Predictions of a model fitted to DFT for known or invented materials:

Crystal	Space group	Theory	Remark	Result
a-Si0.64La0.2Al0.16O0.728N0.728	-	ML-r2SCAN+rVV10	a learned potential made the glass	Young's modulus 133 GPa
fergusonite NdNbO4 (010)/orthorhombic Ag2O3 (110) interface	-	ML-r2SCAN+rVV10	this method failed a lab check	work of separation 1.59 J/m²
Ni2Ga3/F-terminated diamond (100) contact	-	ML-r2SCAN with HSE06 band edges	this method failed a lab check	electron barrier 1.41 eV
amorphous Si37Sn22In41	-	ML-DFT-r2SCAN	a learned potential made the glass	static dielectric constant 25.0
PtTe–ML ZrNCl interface	-	ML-r2SCAN+rVV10	-	unrelaxed work of separation 0.23 J/m²
monoclinic lanthanum palladium silicide LaPd2Si2	C2/c	ML-DFT-r2SCAN	-	estimated band gap 0.00 eV
hexagonal radium tantalum lead oxide Ra3Ta6Pb4O26	P-62m	ML-DFT-r2SCAN	-	mean electron mass 0.50 m_e
Tl (0001) on top of rutile-type ZnF2 (100)	-	ML-r2SCAN+rVV10 with HSE06 band edges	-	electron barrier 0.25 eV